According to ML-r²SCAN, quasi-harmonic to first order, manganese aluminum nitride (Mn3AlN4) (P-43m) has a r2SCAN-calculated average linear thermal expansivity at T = 300 K of 4.1 10⁻⁶/K.